Calculated results with some random noise added

Formula; Space group; Case; Method; Remark; Result
garnet Y₃Al₅O₁₂; #230; Siᵢ migration, net charge +4; approximate r2SCAN; -; migration barrier for 3D percolation 2.12 eV
alpha-GaN; -; (V_Ga + C_N) complex; approximate HSE06; "C_N–v_Ga(+4) can rearrange into a lower defect; C_N–v_Ga can rearrange into a lower defect; the host may rearrange around C_N(+3)"; association energy (Fermi energy at the valence band edge, energy cost of separating the pair) 6.44 eV
C; Fd-3m; As on C's site next to interstitial C; approximate HSE06; -; transition level ε(+/2+) measured from the VBM 0.07 eV
romarchite (SnO); -; (Y_Sn + In_Sn) complex; approximate HSE06; -; association energy (Fermi energy at mid-gap, energy cost of separating the pair) 0.38 eV